Machine-learning estimates, not calculations

tetragonal CsAgO (100) covered by cubic AuZn (111); ML-estimated r²SCAN+rVV10 (remark: this method failed a lab check: work of separation); interface separation energy: 0.73 J/m^2
rhombohedral RbLuSe₂ (101̄4) covered by fcc Cu (111); ML-estimated r²SCAN+rVV10 (remark: this method failed a lab check: work of separation); interface separation energy: 0.87 J/m^2
orthorhombic Ba₂ZnAs₂ (010) covered by β-Mn-type Mo₃Al₂C (100); ML-estimated r²SCAN+rVV10 (remark: this method failed a lab check: work of separation); interface separation energy: 1.78 J/m^2
Pnma Ni2Si(100) on Cmcm DyCl3(021); ML-estimated r²SCAN+rVV10 (remark: this method failed a lab check: work of separation); interface separation energy: 0.86 J/m^2
cubic CuI (100) covered by cubic RbGeI₃ (100); ML-estimated r²SCAN+rVV10; interface separation energy: 0.25 J/m^2
cubic CdF₂ (111) covered by rhombohedral CaPtF₆ (011̄2); ML-estimated r²SCAN+rVV10; interface separation energy: 0.57 J/m^2
Pmmn RuB2(100) on P6/mmm YSi2(11-20); ML-estimated r²SCAN+rVV10; interface separation energy: 2.4 J/m^2
tetragonal CdAs₂ (100) covered by C15 YRh₂ (111); ML-estimated r²SCAN+rVV10 (remark: this method failed a lab check: work of separation); interface separation energy: 3.09 J/m^2
fcc Au (111) covered by cubic NdB₆ (111); ML-estimated r²SCAN+rVV10; interface separation energy: 1.92 J/m^2
Pm-3m TiRe(111) on Pnnm Bi2O2S(110); ML-estimated r²SCAN+rVV10 (remark: this method failed a lab check: work of separation); interface separation energy: 2.77 J/m^2
Pm-3m LaPb3(110) on Cmc21 Si2N2O(110); ML-estimated r²SCAN+rVV10 (remark: this method failed a lab check: work of separation); interface separation energy: 1.73 J/m^2
hexagonal ScB₂ (0001) covered by cubic LaZn (110); ML-estimated r²SCAN+rVV10; interface separation energy: 4.04 J/m^2